Properties predicted by machine learning for real and hypothetical materials (not calculations).

ML-HSE06 predicts that a $\mathrm{N_{O}}$ center in SiO$_2$ (P2$_1$/c, #14) (remark: further charges may be stable) has a (−/0) charge transition level above the VBM of 3.64 eV. ML-r2SCAN on a learned potential's paths predicts that migration of the Ca vacancy in CaZn$_2$O$_3$ (Pmn2$_1$, #31) (ion charge: 2, path: the easiest) has an E$_{mig}$ of 1.02 eV. ML-r²SCAN predicts that SiO$_2$/HfO$_2$ (amorphous, oxide dipole layer with Sn/Sr = 75/25) (remark: a learned potential made the glass; this method failed a lab check; the HfO2 is largely crystalline) has a threshold voltage shift of -0.348 V. ML-r²SCAN predicts that BaMg$_3$Zn$_2$Si$_3$SnO$_{14}$ (P-6c2, #188) (remark: without LO-TO splitting) has a highest-frequency Γ mode without LO–TO splitting of 1007 cm-1. ML-r²SCAN predicts that a neutral In vacancy in LiZn2In3O7 (R-3c) (In-rich) has a ΔE$_f$ of 8.40 eV. ML-r2SCAN, quasi-harmonic to first order predicts that SrCa$_4$Rh (Immm, #71) has a r²SCAN orientation-averaged coefficient of linear thermal expansion at 300 K of 16.8 10⁻⁶/K. an ML model of a dielectric-dependent hybrid+SOC predicts that the junction between calcium titanate and lanthanum aluminate, coherently strained to (001)-oriented SrTiO$_3$ (remark: this method failed a lab check) has an E$_c$(second layer) - E$_c$(first layer) of 1.51 eV. ML-r2SCAN+rVV10 predicts that Sc$_6$Sb$_2$S$_3$O$_9$ (P-1, #2) (T/K = 300) has a κ$_L$ (isotopically pure) of 4.1 W/(m K). ML-HSE06+SOC gives the junction between InAlSb (31.25% In) and In$_{0.3125}$Al$_{0.25}$Ga$_{0.4375}$As$_{0.125}$Sb$_{0.875}$, coherently strained to (001)-oriented AlAs$_{0.55}$Sb$_{0.45}$ (remark: this method failed a lab check) an E$_c$(second layer) - E$_c$(first layer) of -0.04 eV. ML-r²SCAN gives the (001) surface of Sc4ZrN5 (I4/m) a γ$_{surf}$ of 1.44 J m⁻². ML-r²SCAN gives CaYAgS3 (Cmcm) an electronic contribution to the dielectric constant from r2SCAN of 6.10. ML-r2SCAN+rVV10 gives cubic rhodium (100) grown on Y$_3$Ge (110) (P4$_2$/n), coincidence cell 4 (remark: this method failed a lab check) a W$_{sep}$ of 4.86 J m⁻².